monolayer GaTe on Ag(111) was studied in ML-r2SCAN+rVV10 with HSE06 band edges (remark: this method failed a lab check), where its electron barrier height equals 0.42 eV.
the (0001) Na5O12Os3 surface [P31m, No. 157] was studied in ML-r2SCAN, where its specific surface energy equals 0.35 J/m2.
Within ML-r2SCAN, Ca2Cl5Na [P-1, No. 2] is found to have a predicted band-gap energy of 5.96 eV.
the BaSi3–amorphous Al2O3 interface was studied in ML-r2SCAN (remark: a learned potential made the glass; this method failed a lab check), where its Φ_m,eff equals 3.35 eV.
Fm-3m Pt(100) on F-43m InSb(110) was studied in ML-r2SCAN+rVV10 with HSE06 band edges (remark: this method failed a lab check), where its electron barrier height equals -0.23 eV.
amorphous Ga11Si7Te51Se31 (at.%) was studied in ML-r2SCAN+D3 (remark: a learned potential made the glass), where its form. energy equals -0.14 eV per atom.
Within ML-RPBE, the (001) GeLaPuSi3 surface [Imm2, No. 44] is found to have an adsorption energy of atomic hydrogen at the GGA-RPBE level of -0.10 eV.
a La0.5Bi0.5Ga0.5Y0.5O3/CaHfO3 heterostructure (substrate: KNbO3(001)) was studied in an ML model of a dielectric-dependent hybrid with spin–orbit coupling (remark: this method failed a lab check), where its conduction band offset E_c(CaHfO3) − E_c(La0.5Bi0.5Ga0.5Y0.5O3) equals 1.55 eV.